compound  space group  case  theory  work function [eV]
W3Co2  I4/mmm  (103) surface  ML-r²SCAN  4.55